Estimates, from a fitted model

For each compound: ML-estimated Debye temperature [K]; ML-estimated thermal conductivity [W/(cm K)]; ML-estimated average volume per atom [Å³]; ML-estimated formation enthalpy [eV/atom]
Ca$_2$MgO$_5$Tc 533 0.0353 11.74 -2.8
Au$_6$CdLuV$_6$ 256 0.0443 16.44 -0.22
C$_2$Te 183 0.086 20.5 0.56
Ge$_{12}$Os$_4$Sr 316 0.0382 17.58 -0.19
SnV$_{13}$ 416 0.094 14.21 -0.07
Ag$_2$Gd$_3$ 157 0.072 27.0 -0.25
S1.8WPt0.2 302 0.081 17.55 -0.74
Sr4Cr6O19 368 0.0278 13.79 -2.4